Estimates from a network trained on simulations for real and hypothetical materials (not first-principles results):

Calculations on LaAgONb (space group P4/nmm) with ML-DFT-r2SCAN yield an arithmetic mean of the phonon frequencies of 183 cm-1.